Calculated results with some random noise added

AlAs (space group F-43m), interstitially diffusing Ru with charge 0, zinc-blende, unpaired electrons: 2 / approximate r2SCAN / rate-limiting migration barrier (in all three dimensions) 1.25 eV